# Approximate values from a learned model for materials that may not exist (not first-principles results)

| Compound | Symmetry | Theory | Resistivity times mean free path along best axis [×10⁻¹⁶ Ω m²] |
|---|---|---|---|
| Hf₈CuAu₃ | P4/mmm, #123 | ML-r2SCAN meta-GGA | 17.1 |
| Sn3Co8Mg | R3m | ML-r2SCAN meta-GGA | 11.8 |
| YGa₆Ni₆Ag₃P₃ | C2/m, #12 | ML-r2SCAN meta-GGA | 13.8 |
| Sr4Pt | Cmce | ML-r²SCAN+rVV10 | 37.9 |
| Gd₉Zr₄Tc₂W₃ | R3̄m, #166 | ML-r2SCAN meta-GGA | 20.9 |
| Mn₃SrIn₄ | P4/mmm, #123 | ML-r2SCAN meta-GGA | 17.1 |
| NdOs₂B₂ | Fddd, #70 | ML-r2SCAN meta-GGA | 19.7 |
| TbY₂Cu₅Bi₃Rh₃ | P4mm, #99 | ML-r2SCAN meta-GGA | 19.1 |